- Si0.84375Ge0.15625/Si0.1875Ge0.8125 on GaAs(110): ML-HSE06 + SOC (remark: this method failed a lab check) conduction band discontinuity ΔEc (positive if higher in Si0.1875Ge0.8125) 0.4 eV
- In0.625Ga0.375P0.625Sb0.375/GaAs0.3125Sb0.6875 interface, (001) orientation, at the in-plane lattice constant of GaSb: ML-HSE06 + SOC (remark: this method failed a lab check) conduction band discontinuity ΔEc (positive if higher in GaAs0.3125Sb0.6875) 0.1 eV
- In0.125Ga0.875As/In0.0625Ga0.9375Sb interface, (001) orientation, at the in-plane lattice constant of InP: ML-HSE06 + SOC (remark: this method failed a lab check) conduction band discontinuity ΔEc (positive if higher in In0.0625Ga0.9375Sb) 0.7 eV
- In0.875Ga0.125P/InAs on GaSb(001): ML-HSE06 + SOC (remark: this method failed a lab check) conduction band discontinuity ΔEc (positive if higher in InAs) -0.5 eV
- In0.1875Al0.625Ga0.1875As/GaP0.625Sb0.375 interface, (001) orientation, at the in-plane lattice constant of GaAs: ML-HSE06 + SOC (remark: this method failed a lab check) conduction band discontinuity ΔEc (positive if higher in GaP0.625Sb0.375) 0.1 eV
- Al0.3125Ga0.6875N/Mg0.1875Zn0.8125O on GaN(0001): ML-HSE06 + SOC (remark: this method failed a lab check) conduction band discontinuity ΔEc (positive if higher in Mg0.1875Zn0.8125O) -0.5 eV
- Cd0.0625Mg0.9375S/Al0.25Ga0.75P on GaAs0.5625Sb0.4375(110): ML-HSE06 + SOC (remark: this method failed a lab check) conduction band discontinuity ΔEc (positive if higher in Al0.25Ga0.75P) -0.5 eV
- AlSb/InAs0.875Sb0.125 on InP0.6875Sb0.3125(001): ML-HSE06 + SOC (remark: this method failed a lab check) conduction band discontinuity ΔEc (positive if higher in InAs0.875Sb0.125) -1.4 eV
- Zn0.25Mg0.75S0.4375Te0.5625/Al0.6875Ga0.3125Sb interface, (001) orientation, at the in-plane lattice constant of GaAs: ML-HSE06 + SOC (remark: this method failed a lab check) conduction band discontinuity ΔEc (positive if higher in Al0.6875Ga0.3125Sb) -0.2 eV
- GaAs0.25P0.75/MgSe on InP(110): ML-HSE06 + SOC (remark: this method failed a lab check) conduction band discontinuity ΔEc (positive if higher in MgSe) 0.7 eV
- InP/Al0.125Ga0.875As0.375Sb0.625 interface, (001) orientation, at the in-plane lattice constant of InP: ML-HSE06 + SOC (remark: this method failed a lab check) conduction band discontinuity ΔEc (positive if higher in Al0.125Ga0.875As0.375Sb0.625) 0.3 eV
- In0.375Al0.375Ga0.25N/GaN on ZnO(0001): ML-HSE06 + SOC (remark: this method failed a lab check) conduction band discontinuity ΔEc (positive if higher in GaN) 0.5 eV